Crystal & Symmetry & Theory & Density of states effective mass of holes [m_0] \\
\hline
Mn$_2$Ca$_3$Si$_4$O$_{14}$ & C2/c, no. 15 & ML-r²SCAN+U & 8.8 \\
Fe$_2$Tl$_3$Cl$_9$ & P$\bar{3}$m1, no. 164 & ML-r²SCAN+U & 3.75 \\
PtCs$_2$I$_3$Cl & Amm2, no. 38 & ML-r²SCAN+rVV10 & 5.5 \\
KAcS$_2$O$_8$ & P$\bar{1}$, no. 2 & ML-r2SCAN meta-GGA & 10.5 \\
CaZn2AsN & Cmcm & ML-r2SCAN meta-GGA & 0.53 \\
Ti$_3$InN$_5$ & P$\bar{1}$, no. 2 & ML-r2SCAN meta-GGA & 1.49 \\
BaCa8Bi6 & R-3 & ML-r²SCAN+rVV10 & 0.73 \\
Mg3TeO6 & Fm-3m & ML-r2SCAN meta-GGA & 12.5 \\
Rb$_2$NaY$_2$P$_3$O$_{12}$ & P2$_1$/c, no. 14 & ML-r2SCAN meta-GGA & 11.2 \\
YLiSeS & R3m, no. 160 & ML-r2SCAN meta-GGA & 2.21 \\
NbInCd$_2$O$_6$ & R3, no. 146 & ML-r²SCAN+U & 7.7 \\
NO$_2$AsF$_6$ & C2/m, no. 12 & ML-r²SCAN+rVV10 & 17.9 \\